Note: every value here is a machine-learned estimate of the named method's result; none was calculated or measured. Some random noise has been added.

As for a vacancy of P next to N on P's site in zinc-blende InP (F-43m), the binding energy (positive if they attract) (between neutral defects) with ML-estimated HSE comes out at 0.3 eV.
In ML-estimated HSE, the pairing energy (isolated neutral defects minus neutral pair, positive if bound) associated with the 1NN complex of scandium occupying one W site with nitrogen on the S sublattice in monolayer WS$_2$ is 0.9 eV.
For a complex of a Co dopant on a Ge site and interstitial H (Co_Ge–H_i) in zinc-blende Si0.5Ge0.5 (long-range-ordered alloy), the binding energy for neutral defects (> 0 is attractive) at the ML-estimated HSE level of theory is 2.1 eV.
The ML-estimated r²SCAN data give the work of adhesion (energy per area to part the interface into relaxed surfaces, leaving the impurity where the energy is lower) for Au(111) on Nb-terminated NbB$_2$(0001) with 1.1e15 carbon atoms per square centimetre between them (remark: not checked against measurements) as 1.2 J/m².
The predicted binding energy (neutral pair from neutral constituents, energy released on pairing) for the P$_\text{Si}$–Sb$_\text{Si}$ complex in silicon-I, using ML-estimated HSE, is 0.2 eV.
With ML-estimated r²SCAN, the energy of segregation (dopant at the optimal interface site minus dopant in the semiconductor) for the carbon interstitial sitting between the Pt$_7$Cu film and the Si(110) surface (remark: an idealized interface) is -2.40 eV.
In ML-estimated r²SCAN, the interfacial segregation energy associated with tellurium on a host lattice site at the buried interface of Zr$_5$Ge$_3$-covered Si(111) (remark: an idealized interface) is -2.5 eV.
ML-estimated HSE puts the pair binding energy for neutral defects (positive = bound) for a pair made of a vanadium-on-Ga substitution and a Mn-on-Ga substitution in beta-Ga2O3 (C2/m, no. 12) at 0.6 eV.
What does ML-estimated r²SCAN give for the interfacial segregation energy (energy at the preferred interface site, taking the semiconductor interior as zero) of vanadium at an interstitial site at the plane of contact between Nb$_3$Ge and Ge(110) (remark: an idealized interface)? -4.2 eV.
ML-estimated r²SCAN | interstitial manganese at the boundary between Si(110) and a film of Sr (fcc) (remark: an idealized interface) | dopant segregation energy | -2.0 eV
System: substitutional sulfur on the Si site where ScRu meets Si(111) (remark: an idealized interface); functional: ML-estimated r²SCAN; best-site segregation energy: -2.23 eV.
Note on In(101) deposited over a sheet density of 2.7e14 silicon atoms per cm² on Nb-terminated Nb$_2$AlC(0001) (remark: this method has passed no lab check, and failed one on pairs that react): relaxed work of separation (impurity left on the energetically preferred surface) with ML-estimated r2SCAN+rVV10 is 2.73 J/m².
If ML-estimated r²SCAN is used for one nitrogen atom in an interstitial position in the interfacial region of Hf$_4$CuSi$_4$/Si(001) (remark: an idealized interface), the resulting dopant segregation energy (positive if the dopant prefers the semiconductor interior to every interface site) is -2.6 eV.
Here the incremental binding energy (separate cluster and interstitial minus the combined complex, all neutral) for palladium at an interstitial site attached to the B3V complex in diamond-cubic Ge (Fd-3m) is given by ML-estimated HSE as 3.35 eV.
